Estimates for ideal, clean interfaces

ML-predicted r²SCAN+rVV10 predicts that the tetragonal Nb₄N₅(001)/cubic FeRh(100) interface has a work of separation of 2.8 J/m².

ML-predicted r²SCAN+rVV10 gives the tetragonal V₃B₂(100)/cubic SiGe(110) interface (remark: this method failed a lab check: work of separation) a work of separation of 3.8 J/m².

ML-predicted r²SCAN+rVV10 gives the ferroelectric orthorhombic HfO₂(100)/cubic Rb₂PtCl₆(100) interface a work of separation of 0.3 J/m².

ML-predicted r²SCAN+rVV10 gives the tetragonal PtS(101)/scheelite HfGeO₄(001) interface a work of separation of 0.5 J/m².

ML-predicted r²SCAN+rVV10 gives the interface between Cu₃Au(111) and wurtzite-type ZnO(112̄0) (remark: this method failed a lab check: a work of adhesion's change between two substrates) a work of separation of 1.3 J/m².

ML-predicted r²SCAN+rVV10 predicts that the orthorhombic YGe(001)/tetragonal CuInS₂(101) interface (remark: this method failed a lab check: work of separation) has a work of separation of 1.5 J/m².

ML-predicted r²SCAN+rVV10 predicts that the cubic Co₂MnSi(111)/trigonal Ti₃O(0001) interface has a work of separation of 4.8 J/m².

ML-predicted r²SCAN+rVV10 predicts that Pm-3n Mo3Si(110) on Pm-3m LiTl(110) has a work of separation of 2.5 J/m².

ML-predicted r²SCAN+rVV10 gives the CsCl-type ErMg(100)/cubic RbCl(100) interface (remark: this method failed a lab check: work of separation) a work of separation of 0.4 J/m².

ML-predicted r²SCAN+rVV10 gives the body-centered cubic V(110)/rhombohedral KYS₂(101̄4) interface (remark: this method failed a lab check: work of separation) a work of separation of 1.7 J/m².

ML-predicted r²SCAN+rVV10 gives Rh(111) on Pd2Si(0001) (Fe2P structure) (remark: this method has passed no lab check, and failed one on pairs that react) a work of separation of 3.6 J/m².

ML-predicted r²SCAN+rVV10 gives the orthorhombic Sb₂S₃(100)/monoclinic PbTi₃O₇(100) interface a work of separation of 0.6 J/m².

ML-predicted r²SCAN+rVV10 gives the hexagonal ScB₂(112̄0)/bct In(001) interface a work of separation of 2 J/m².

ML-predicted r²SCAN+rVV10 gives the tetragonal TiSb₂(110)/hexagonal AlN(112̄0) interface (remark: this method failed a lab check: work of separation) a work of separation of 1.1 J/m².

ML-predicted r²SCAN+rVV10 predicts that Cmcm SrSn(001) on I4/mcm RbN3(100) (remark: this method failed a lab check: work of separation) has a work of separation of 0.6 J/m².

ML-predicted r²SCAN+rVV10 predicts that the cubic TiW(100) [bcc (100)]/cubic ScS(100) interface has a work of separation of 2 J/m².

ML-predicted r²SCAN+rVV10 predicts that the interface between Ce(001) and rhombohedral perovskite-type LaAlO₃(112̄0) (remark: this method failed a lab check: a work of adhesion's change between two substrates) has a work of separation of 2.1 J/m².

ML-predicted r²SCAN+rVV10 gives the interface between Au(111) and Sr-terminated orthorhombic perovskite-type SrHfO₃(010) (remark: this method failed a lab check: a work of adhesion's change between two substrates) a work of separation of 0.8 J/m².

ML-predicted r²SCAN+rVV10 predicts that La(111) on TiO2(101) (anatase structure) (remark: this method failed a lab check: a work of adhesion's change between two substrates) has a work of separation of 2 J/m².

ML-predicted r²SCAN+rVV10 gives the Mn5Si3-type Ti₅Si₃(101̄1)/tetragonal Nb₃B₂(100) interface a work of separation of 4.2 J/m².

ML-predicted r²SCAN+rVV10 gives the cubic YB₆(110)/cubic VH₂(110) interface a work of separation of 3.2 J/m².

ML-predicted r²SCAN+rVV10 gives the orthorhombic MoP₂(010)/bct In(001) interface a work of separation of 1.4 J/m².

ML-predicted r²SCAN+rVV10 gives the interface between Mg(0001) and C-terminated tungsten carbide-type WC(0001) (remark: this method has passed no lab check, and failed one on pairs that react) a work of separation of 4.4 J/m².

ML-predicted r²SCAN+rVV10 predicts that the monoclinic Ni₃Sn₄(201̄)/tetragonal PbTiO₃(100) interface (remark: this method failed a lab check: work of separation) has a work of separation of 0.9 J/m².